Task: estimate the ML-HSE06 with spin–orbit coupling result for Si1−xGex (x = 0.09375)/Si1−xGex (x = 0.65625) (substrate: Si0.375Ge0.625(001)) (remark: this method failed a lab check).
Answer: VBM of Si0.90625Ge0.09375 relative to Si0.34375Ge0.65625 -0.31 eV

Q: What does ML-r²SCAN with hybrid band edges give for the Si/amorphous Dy0.9Be0.1O1.05N0.26 interface (remark: a learned potential made the glass; this method failed a lab check; 4f levels left out)?
A: The CBO (Dy0.9Be0.1O1.05N0.26 relative to Si) is 1.31 eV.

Task: estimate the ML model of a dielectric-dependent hybrid with spin–orbit coupling result for SrSnxTi1−xO3 (x = 0.5)/LaAlxSc1−xO3 (x = 0.25) (substrate: KNbO3(001)) (remark: this method failed a lab check).
Answer: VBM of SrSn0.5Ti0.5O3 relative to LaAl0.25Sc0.75O3 -0.32 eV

Task: estimate the ML-DFT-r2SCAN result for the (10-14) facet of rhombohedral Se1 Th1 Ti2 (R-3m, #166).
Answer: DFT-r2SCAN adsorption energy of atomic hydrogen -1.03 eV

Task: estimate the ML-r²SCAN+U result for Ni6Ga2O9 (R-3).
Answer: predicted band gap 3.37 eV

Q: What does ML-DFT-r2SCAN give for Mg7Zn2Ga2 (P1)?
A: The shear modulus G is 22.7 GPa.

Q: What does ML-DFT-PBEsol give for hexagonal Cu1 Ge1 Ni1 (P-6m2, #187)?
A: The electrical resistivity at 300 K is 9.7 micro-ohm cm.

Task: estimate the ML-r²SCAN+rVV10 result for two-layer VO(OH)2 (remark: this method failed a lab check).
Answer: work of separation W_sep 0.933 J m⁻²

Q: What does ML-r²SCAN+rVV10 give for amorphous Ta/Si-doped HfO2 (9 cation % Ta and 8 cation % Si) (remark: a learned potential made the glass)?
A: The per-atom formation energy is -3.60 eV atom⁻¹.

Q: What does ML-DFT-PBEsol give for Ti6GeTe2 (P-62m)?
A: The shear modulus G is 54 GPa.

Q: What does ML-r²SCAN+rVV10 give for Fm-3m HfC(100) on Fm-3m BaS(100) (remark: this method failed a lab check)?
A: The W_sep is 0.63 J m⁻².

Task: estimate the ML-r²SCAN+rVV10 result for the (010) facet of orthorhombic Cd1 Fr2 S2 (Ibam, #72).
Answer: VBM depth below vacuum 3.58 eV